Approximate values from a learned model for real and hypothetical materials.

Q: What does ML-r2SCAN give for the (001) surface of NbCu2 (Cmme)?
A: The surface formation energy is 1.82 J/m².

Q: What does ML-r2SCAN give for the (100) surface plane of orthorhombic SrSi6 (Cmcm, orthorhombic)?
A: The surface formation energy is 0.75 J/m².

Q: What does ML-r2SCAN give for the (001) surface plane of monoclinic V2CuGe2 (C2/m, monoclinic)?
A: The surface formation energy is 1.38 J/m².

Task: estimate the ML-PBEsol result for the (012) surface plane of orthorhombic Np6Mg (Fddd, orthorhombic).
Answer: surface formation energy 1.73 J/m²

Task: estimate the ML-r2SCAN result for the (131) surface plane of orthorhombic Sm2Ca2O5 (Cmc21, orthorhombic).
Answer: surface formation energy 1.10 J/m²

Task: estimate the ML-r2SCAN result for the (116) surface of NiPt2Sn6 (I4/mmm).
Answer: surface formation energy 0.66 J/m²

Q: What does ML-r2SCAN+rVV10 give for the (11-20) surface plane of rhombohedral CsHf4O5 (R-3m, rhombohedral)?
A: The surface formation energy is 1.19 J/m².

Task: estimate the ML-r2SCAN result for the (110) surface of Mg3Mn8SiO (I4/mmm).
Answer: surface formation energy 1.35 J/m²

Q: What does ML-r2SCAN+U give for the (21-31) surface plane of rhombohedral Sr3LaAl8Hf4Se24 (R32, rhombohedral)?
A: The surface formation energy is 0.45 J/m².

Task: estimate the ML-r2SCAN result for the (100) surface plane of tetragonal CaGa2SnN4 (I-42m, tetragonal).
Answer: surface formation energy 1.42 J/m²

Q: What does ML-r2SCAN+rVV10 give for the (001) surface of HIF4 (P4/nmm)?
A: The surface formation energy is 0.17 J/m².

Q: What does ML-r2SCAN give for the (001) surface plane of tetragonal Ti3Pd4Bi2Sb2 (I-42m, tetragonal)?
A: The surface formation energy is 1.17 J/m².